Machine-learning estimates (not first-principles results)

| Formula | Space group | Method | Imaginary part of the dielectric function at 633 nm |
|---|---|---|---|
| triclinic Cu2O5PtRu | P1 | ML-r2SCAN meta-GGA | 9.1 |
| tetragonal ordered Ta0.5Nb2.5Ru | P-4m2 | ML-r2SCAN meta-GGA | 39.1 |
| Y8Hf4Zr15Rh5 | P-1 | ML-r2SCAN meta-GGA | 21.2 |
| monoclinic Ga4Pt2Sr3 | C2/m | ML-r2SCAN meta-GGA | 13.2 |